Estimates for ideal, clean interfaces

Compound  Theory  Remark  Result
Fm-3m TbTe(100) on P-3m1 HfS2(0001)  estimated r2SCAN+rVV10  this method failed a lab check: work of separation  work of separation per unit area 0.72 J/m²
IrF3(10-14) with a TaP(001) overlayer  estimated r2SCAN+rVV10  this method failed a lab check: work of separation  work of separation per unit area 4.46 J/m²
SiSe2(110) with an InPS4(100) overlayer  estimated r2SCAN+rVV10  -  work of separation per unit area 0.16 J/m²
Pm-3m NdZn(100) on Fm-3m Ca(100)  estimated r2SCAN+rVV10  -  work of separation per unit area 1.58 J/m²
CaCN2(01-12) with a Dy(10-10) overlayer  estimated r2SCAN+rVV10  this method failed a lab check: work of separation  work of separation per unit area 1.13 J/m²
P21/m HfS3(001) on P-1 HfZrO4(001) [baddeleyite (001)]  estimated r2SCAN+rVV10  -  work of separation per unit area 0.32 J/m²
P42/mnm RuO2(101) on I4/mmm Mn2Au(001)  estimated r2SCAN+rVV10  -  work of separation per unit area 3.62 J/m²
P42/mnm MoO2(100) on R-3c IrF3(10-14)  estimated r2SCAN+rVV10  this method failed a lab check: work of separation  work of separation per unit area 2.08 J/m²
P42/mnm Bi2MgO6(110) on Pm-3m Ca3BiN(110)  estimated r2SCAN+rVV10  -  work of separation per unit area 3.1 J/m²
In(101) on PbF2(111)  estimated r2SCAN+rVV10  this method failed a lab check: a work of adhesion's change between two substrates  interface separation energy 0.46 J/m²
BaCu2O2(100) with an Ag3Sn(100) overlayer  estimated r2SCAN+rVV10  this method failed a lab check: work of separation  work of separation per unit area 0.99 J/m²
CdZnTe2(001) [zincblende (100)] with a ScSb(100) overlayer  estimated r2SCAN+rVV10  this method failed a lab check: work of separation  work of separation per unit area 0.47 J/m²